Predictions of a model fitted to DFT for real and hypothetical materials (not calculations).

When the ZrGe2(010)/LaH2(111) interface is calculated with ML-r2SCAN+rVV10 (remark: this method failed a lab check), the work of separation is 2.10 J/m². We ran ML-r2SCAN+rVV10 on the Rh(100)/La2O2Te(103) interface (remark: this method failed a lab check) and found that its work of separation is 1.87 J/m².